compound & symmetry & theory & root mean square (RMS) electron velocity on the Fermi surface [×10⁵ m/s] \\
\hline
orthorhombic Nb$_{6}$Ti$_{5}$Rh & Immm & ML-r²SCAN & 2.87 \\
orthorhombic La$_{3}$Ga$_{8}$Sc$_{3}$ & Immm & ML-r²SCAN & 3.36 \\
orthorhombic In$_{4}$BiS$_{2}$ & Cmcm & ML-r2SCAN+rVV10 & 5.94 \\
WMoMn2 & P4/mmm & ML-r²SCAN & 4.12 \\
monoclinic Ta$_{2}$In$_{4}$Ge$_{3}$Sr$_{3}$ & C2/c & ML-r²SCAN & 3.77 \\
rhombohedral Zr$_{2}$Fe$_{16}$Al & R3m & ML-r²SCAN & 2.92 \\
tetragonal GdMg$_{2}$Sn & P4/mmm & ML-r²SCAN & 6.95 \\
tetragonal Nb$_{2}$InCrBi$_{2}$ & P$\bar{4}$m2 & ML-r²SCAN & 3.80 \\